Surrogate-model predictions for real and hypothetical materials (not calculations):

Within ML-r²SCAN+U, CsKSnPoO₄ [R3m] is found to have a hole mass of 0.80 m_0. Within ML-r²SCAN+U, MgV₆Ga₂O₁₄ [Pmma] is found to have a hole mass of 8.1 m_0. Within ML-r²SCAN+U, nickel niobate (NiNb₂O₆) [P321] is found to have a hole mass of 4.3 m_0. Within ML-r²SCAN+rVV10, NiSb₂S₄ [C2/m] is found to have a hole mass of 1.17 m_0. Tl₄SeCl₂ [I-42d] was studied in ML-r²SCAN+rVV10, where its hole mass equals 0.72 m_0. Within ML-r²SCAN+rVV10, GaVO₃ [Cmcm] is found to have a hole mass of 4.7 m_0. Within ML-r²SCAN+rVV10, Ba₃SnTe₄ [P4/mmm] is found to have a hole mass of 0.271 m_0. Within ML-r²SCAN+rVV10, Na₄Ce₂Ti₇I₁₂Cl₁₆ [P3] is found to have a hole mass of 17.2 m_0. Within ML-r²SCAN+rVV10, C₅H₄N₂O₅Pb [P2₁/c] is found to have a hole mass of 4.2 m_0. Within ML-DFT-r2SCAN, ScAl₃C₃ [R3m] is found to have a hole mass of 0.51 m_0. Within ML-DFT-r2SCAN, InGa3N4 [Cmc21] is found to have a hole mass of 1.26 m_0. RaTeF [P6122] was studied in ML-r²SCAN+rVV10, where its hole mass equals 1.31 m_0.